a-Al0.6Ta0.28Si0.12O1.84 by ML-r2SCAN with HSE06's shift (remark: a learned potential made the glass; this method failed a lab check) => refractive index at 633 nm 1.79
amorphous Al87Hf13 oxide by ML-r2SCAN with HSE06's shift (remark: a learned potential made the glass; this method failed a lab check) => refractive index at 633 nm 1.74
amorphous Sr52Ta29Zr19 oxide by ML-r2SCAN with HSE06's shift (remark: a learned potential made the glass; this method failed a lab check) => refractive index at 633 nm 1.91
a-Te0.71Ti0.15Bi0.08Si0.06O1.96 by ML-r2SCAN with HSE06's shift (remark: a learned potential made the glass; this method failed a lab check) => refractive index at 633 nm 2.18
a-Si0.56K0.44O1.34 by ML-r2SCAN with HSE06's shift (remark: a learned potential made the glass; this method failed a lab check) => refractive index at 633 nm 1.49
a-Mo88O12 (density 2.232 g/cm³) by ML-r2SCAN with HSE06's shift (remark: a learned potential made the glass; this method failed a lab check) => refractive index at 633 nm 2.65
a-TiMgOxNy (Ti:Mg = 78:22, O:N = 65:35) by ML-r2SCAN with HSE06's shift (remark: a learned potential made the glass; this method failed a lab check) => refractive index at 633 nm 2.57
amorphous Si75P17Al8 oxide by ML-r2SCAN with HSE06's shift (remark: a learned potential made the glass; this method failed a lab check) => refractive index at 633 nm 1.48